1. KCrP₂Se₄S₃ in C2: ML-r2SCAN+rVV10 and PBEsol+U sum of infrared (IR) band intensities 2584 km/mol
2. BaGe(BO₃)₂ in R3̄: ML-r2SCAN sum of infrared (IR) band intensities 8998 km/mol
3. CaMg₂S₃ in P3̄m1: ML-r2SCAN sum of infrared (IR) band intensities 3204 km/mol
4. Al2Si2O7 in Fd-3m: ML-r2SCAN sum of infrared (IR) band intensities 9920 km/mol
5. TiIrO₄ in Cmmm: ML-r2SCAN sum of infrared (IR) band intensities 10651 km/mol
6. Zn₃In₂O₆ in R3m: ML-r2SCAN sum of infrared (IR) band intensities 6240 km/mol
7. Sr₃HgMnO₆ in R3̄c: ML-r2SCAN+U and HSE06 sum of infrared (IR) band intensities 7832 km/mol
8. Ca3Y2Lu6O16 in Pnma: ML-r2SCAN sum of infrared (IR) band intensities 21401 km/mol
9. Li₂SrSiS₄ in I4̄2m: ML-r2SCAN sum of infrared (IR) band intensities 3320 km/mol
10. SiCF₈ in P4̄3m: ML-r2SCAN and PBEsol+U sum of infrared (IR) band intensities 3674 km/mol
11. Ti2Sn3Se5S5 in C2221: ML-r2SCAN+rVV10 and r2SCAN sum of infrared (IR) band intensities 6797 km/mol
12. AgZnAlSe3 in Cm: ML-r2SCAN+rVV10 and r2SCAN sum of infrared (IR) band intensities 1365 km/mol